# Approximate values from a learned model for possibly hypothetical materials (not calculations)

With ML-r2SCAN, we obtain for Zn in Al at 900 K a segregation free energy at grain boundaries (ΔF_seg) of -0.16 eV. Calculations on the (101) NiLaB4 surface (Pmma, orthorhombic) with ML-RPBE yield a ΔE_ads(COOH) at the RPBE level of -1.51 eV. Calculations on the (001) RhRuFeGe surface (P21/m, monoclinic) with ML-r2SCAN yield a surface formation energy of 1.77 J m⁻². Calculations on C18H18FNO (P-1) with ML-HSE06 yield a predicted VBM–CBM gap of 4.01 eV. Calculations on the Os(0001)/Li2O(110) (antifluorite structure) interface with ML-r²SCAN+rVV10 with HSE06 band edges yield an E_c − E_F at the interface of 3.74 eV. Calculations on interstitial H in Zn2SiO4 (R-3) with an ML model of the study of a defect (r²SCAN, against HSE06's band edges) (remark: further charges may be stable) yield a defect formation energy for a midgap Fermi level, minimized over the allowed atomic chemical potentials of 0.43 eV. Calculations on a-Al2O3–B2O3 (81 mol% Al2O3, 19 mol% B2O3) with ML-r²SCAN+rVV10 (remark: a learned potential made the glass) yield a mass density (ρ) of 2.98 g/cm^3. Calculations on the point defect Te_i in magnesium indium telluride (MgIn2Te4) (R-3m, rhombohedral) (Δμ at the growth limit of lowest defect ΔH_f) with ML-r²SCAN+rVV10 with HSE06 band edges (remark: further charges may be stable) yield a defect formation enthalpy with the Fermi energy at midgap of 1.48 eV.